{"compound": "Rb2Sr6In2Sb11", "space_group": "Cmmm", "method": "ML-DFT-HSE06", "predicted band-gap energy [eV]": 0.0}
{"compound": "SiO2/HfO2 (amorphous, dipole layer: Sr oxide, cation dose: 3.6×10¹⁴/cm²)", "method": "ML-DFT-r2SCAN", "remark": "a learned potential made the glass; this method failed a lab check; the HfO2 is largely crystalline", "ΔV_T [V]": -1.15}
{"compound": "niobium (Nb)", "space_group": "No. 229", "system": "dilute limit of Ru doping", "method": "ML-DFT-r2SCAN", "impurity solution energy relative to its pure element [eV]": -1.1}
{"compound": "BaLiBS3", "space_group": "No. 14", "system": "300 K", "method": "ML-r2SCAN+rVV10", "isotopically pure κ_ph [W/(m K)]": 1.0}
{"compound": "interface between a-Be0.6Ti0.4O1.4 and 4H-SiC", "method": "ML-r2SCAN with hybrid band edges", "remark": "a learned potential made the glass; this method failed a lab check", "conduction band offset (insulator relative to the semiconductor) [eV]": 0.0}
{"compound": "a-GeSbTe (atomic ratio Ge:Sb:Te = 27:22:51)", "method": "ML-DFT-r2SCAN", "remark": "a learned potential made the glass", "total dielectric constant (electronic + ionic)": 41}
{"compound": "amorphous Hf72Al13Nb11Si4 oxide", "method": "ML-r2SCAN+rVV10", "remark": "a learned potential made the glass", "E [GPa]": 139}
{"compound": "BiAl2Ca5", "space_group": "No. 140", "system": "(001) face", "method": "ML-DFT-r2SCAN", "adsorption energy E_ads of O at the r2SCAN level [eV]": -2.8}